Calculated results with some random noise added

We ran approximate DFT-HSE06 on Hf-site Mg paired with the O vacancy in baddeleyite-type HfO2 (remark: the host may rearrange around Mg_Hf–v_O(+2)) and found that its (+2/0) defect level above the top of the valence band is 0.84 eV.